Estimates, from a fitted model

Columns: ML-estimated band gap [eV]; ML-estimated bulk modulus B [gigapascals]
Rb2NiAs2O7 | 3.97, 45.7
Mn1 P2 Si1 | 1.54, 83
Sr2.95Ba0.05P2O8 | 7.34, 90
Tl2In2SeS2.25O0.75 | 2.00, 33.4
SrHgSn₀.₉₆Ge₀.₀₄S₄ | 2.68, 37.0
As2 Ca1 Hg1 O7 | 3.55, 82
P1 S1 Yb1 Zn1 | 1.71, 78
Cs2 Cu1 Se4 Ta1 | 2.35, 16.8